{"compound": "Na2PuSe2S", "space_group": "C2/m", "method": "ML-r²SCAN", "effective mass (holes) [m0]": 2.09}
{"compound": "Ca2LaInTe5", "space_group": "Cmc2_1", "method": "ML-r²SCAN+rVV10", "effective mass (holes) [m0]": 0.81}
{"compound": "Mg2GdTaO6", "space_group": "Fm-3m", "method": "ML-r²SCAN", "effective mass (holes) [m0]": 1.51}
{"compound": "Mg2LaTaO6", "space_group": "Fm-3m", "method": "ML-r²SCAN", "effective mass (holes) [m0]": 1.68}
{"compound": "VFO2", "space_group": "Pmc2_1", "method": "ML-r²SCAN", "effective mass (holes) [m0]": 3.4}
{"compound": "BaBiO(BO3)", "space_group": "Pnma", "method": "ML-r²SCAN", "effective mass (holes) [m0]": 3.3}
{"compound": "BaYCuSe3", "space_group": "P3", "method": "ML-r²SCAN+rVV10", "effective mass (holes) [m0]": 0.93}
{"compound": "Tb2Se4O11", "space_group": "C2/c", "method": "ML-r²SCAN", "effective mass (holes) [m0]": 3.9}
{"compound": "NbH10C11NO", "space_group": "C2/c", "method": "ML-r²SCAN", "effective mass (holes) [m0]": 7.7}
{"compound": "FeP2Se4", "space_group": "C2/m", "method": "ML-r²SCAN+rVV10", "effective mass (holes) [m0]": 2.49}
{"compound": "K2CdCa2O4", "space_group": "C2/m", "method": "ML-r²SCAN+rVV10", "effective mass (holes) [m0]": 4.2}
{"compound": "Na2CeF6", "space_group": "P321", "method": "ML-r²SCAN", "effective mass (holes) [m0]": 11.2}
{"compound": "SrTeF6", "space_group": "R-3", "method": "ML-r²SCAN", "effective mass (holes) [m0]": 3.3}
{"compound": "Ba4Eu4Zn3PtO15", "space_group": "P6_3mc", "method": "ML-r²SCAN", "effective mass (holes) [m0]": 9.4}
{"compound": "K2Sc2NpTe6", "space_group": "C2/m", "method": "ML-r²SCAN+rVV10", "effective mass (holes) [m0]": 0.98}
{"compound": "Rb2Sm2RuCl16", "space_group": "P4mm", "method": "ML-r²SCAN+rVV10", "effective mass (holes) [m0]": 4.7}
{"compound": "Sr2(CN2)Br2", "space_group": "C2/m", "method": "ML-r²SCAN", "effective mass (holes) [m0]": 3.3}
{"compound": "Sr15Pr2Te6C3N12", "space_group": "C2/m", "method": "ML-r²SCAN+rVV10", "effective mass (holes) [m0]": 1.81}
{"compound": "Cs9Te3As2P3", "space_group": "P6_3/mmc", "method": "ML-r²SCAN+rVV10", "effective mass (holes) [m0]": 3.5}
{"compound": "α-ZnC2O4·2H2O", "method": "ML-r²SCAN+rVV10", "effective mass (holes) [m0]": 4.5}
{"compound": "EuAlH5", "space_group": "P212121", "method": "ML-r²SCAN", "effective mass (holes) [m0]": 10.0}
{"compound": "C2H6ClCuSe", "space_group": "P2_1/c", "method": "ML-r²SCAN+rVV10", "effective mass (holes) [m0]": 8.0}
{"compound": "U2SeSO12", "space_group": "Pc", "method": "ML-r²SCAN+rVV10, without spin-orbit coupling, averaged at 300 K, over all directions", "average effective mass of holes [m0]": 8.6}
{"compound": "Ag7NbTe6", "space_group": "Pc", "method": "ML-r²SCAN", "effective mass (holes) [m0]": 0.84}